NbZn3 on 4H-SiC(000-1) / ML-r2SCAN with HSE06 band edges (remark: this method failed a lab check) / n-type barrier height 1.86 eV
non-crystalline Se₀.₅As₀.₂₈Ag₀.₂₂ / ML-r2SCAN+rVV10 (remark: a learned potential made the glass) / material density 5.64 g/cc
SnS [Pnma], Ge on Sn's site, in the growth that favours it most / ML-r2SCAN+rVV10 with HSE06 band edges (remark: further charges may be stable) / defect formation energy E^f for a mid-gap Fermi level 0.21 eV
a-SiO₂/(Ti,Po)Ox/a-HfO₂ (Ti:Po = 75:25 in the interlayer) / ML-r2SCAN (remark: a learned potential made the glass; this method failed a lab check; the HfO2 is largely crystalline) / ΔVth -0.568 V
CrB2 on GaP(001) / ML-r2SCAN / specific interfacial energy 1.71 J/m²
(11-1)-oriented MgMoO₄ surface [No. 13], from the bulk band edges / ML-HSE06 / valence band maximum below the vacuum level 8.92 eV
1L-HfS₂/PtTe₂ interface / ML-r2SCAN+rVV10 / unrelaxed work of separation W_sep 0.27 J/m²
amorphous SiO₂/HfO₂ interface with 10.9×10¹⁴ cations per cm² (50% Ce, 50% Ti) added as an oxide layer / ML-r2SCAN (remark: a learned potential made the glass; this method failed a lab check; the HfO2 is largely crystalline) / ΔVth -0.388 V
Hg0.4375Cd0.5625S0.0625Se0.9375/MgS0.5Te0.5 on ZnTe(001) / ML-HSE06 + SOC (remark: this method failed a lab check) / Ec(second layer) - Ec(first layer) 1.72 eV
Sr6N3I2Cl [P-3m1] / ML-r2SCAN+rVV10 / hole effective mass 12.0 m₀
LiSiGdO4 [I-4] / ML-r2SCAN / r2SCAN-BTE orientationally averaged lattice thermal conductivity at 300 K in the isotopically pure limit 5.6 W/(m·K)
non-crystalline aluminum boron oxynitride (Al₀.₅₈B₀.₄₂O₀.₁₅₈N₀.₈₉₅) / ML-r2SCAN+rVV10 (remark: a learned potential made the glass) / Young's modulus of elasticity 202 GPa
hexagonal AlN(11-20) deposited on rhombohedral NaNO₃(10-11), lattice match 2 / ML-r2SCAN+rVV10 with HSE06 band edges / Ev(film) - Ev(substrate) 1.89 eV
KBPO4F [Cc], temperature: 300 / ML-r2SCAN / r2SCAN-BTE orientationally averaged lattice thermal conductivity at 300 K in the isotopically pure limit 2.37 W/(m·K)
cubic CdS(100) deposited on monoclinic Bi₂In₄S₉(100) / ML-r2SCAN+rVV10 with HSE06 band edges / Ev(film) - Ev(substrate) 0.62 eV
Lu₄Hf₃O₁₂ [No. 2] / ML-r2SCAN / formation enthalpy -3.85 eV per atom
Cu2HgSnTe4 [I-42m], neutral Hg vacancy, Hg-rich / ML-r2SCAN+rVV10 / formation enthalpy 0.68 eV
4H-SiC(0001)–ZrCr₂ interface / ML-r2SCAN with HSE06 band edges (remark: this method failed a lab check) / n-type barrier height 1.11 eV
(001)-oriented RbAg₂PSeS₃ surface [No. 8] / ML-r2SCAN / valence band maximum below the vacuum level 3.90 eV
La₃Y₃NiAgRu₄ [No. 1] / ML-r2SCAN / free-carrier plasma frequency 2.23 eV
Ba₄Ag₂As₂SeS [No. 164] / ML-r2SCAN+rVV10 / electron effective mass 0.37 m₀
In₂AsP(001)–LaGa₂ interface / ML-r2SCAN with HSE06 band edges (remark: this method failed a lab check) / n-type barrier height -0.32 eV
NiCo2P [Cmm2], (201) surface / an ML model of the study of adsorption in HSE06 (starting from r2SCAN's structures) / adsorption energy E_ads of Cl at the HSE06 level -1.32 eV
YZr₃Pt₄Sn₃Sb [No. 215] / ML-r2SCAN+rVV10 / r2SCAN-BTE orientationally averaged lattice thermal conductivity at 300 K in the isotopically pure limit 9.0 W/(m·K)
hexagonal BaAgP(10-10) with a fcc Au(111) overlayer / ML-r2SCAN+rVV10 (remark: this method failed a lab check) / work of separation per unit area 1.34 J/m²
amorphous Si55B32Sn13 oxide / ML-r2SCAN with HSE06's shift (remark: a learned potential made the glass; this method failed a lab check) / estimated Tauc-plot optical bandgap 5.29 eV
tetragonal Sr₂Nb₅O₉(001)/α-BiNbO₄(010) / ML-r2SCAN+rVV10 with HSE06 band edges (remark: this method failed a lab check) / n-type barrier height 0.66 eV
Cu₂Mn₃O₈ [No. 12], at 300 K / ML-r2SCAN+U / monoisotopic lattice thermal conductivity 15.3 W/(m·K)
Sc₁₂Cu₃SbTe₅ [No. 143], vacancy-mediated Cu self-diffusion, path: the easiest / ML-r2SCAN+rVV10 on a learned potential's paths / migration energy ΔEm 2.07 eV
Sb₂O₅ [No. 15], Ge substitutional on Sb / ML-r2SCAN with HSE06 band edges (remark: further charges may be stable) / (0/-) charge transition level above the VBM 1.20 eV
(010)-oriented Ag₂ZnGeTeS₃ surface [No. 8] / ML-RPBE / sulfur adsorption energy calculated with the RPBE functional 0.47 eV
Y6Ir7Mg16 [Fm-3m] / ML-r2SCAN (remark: without LO-TO splitting) / top zone-centre optical mode 307 1/cm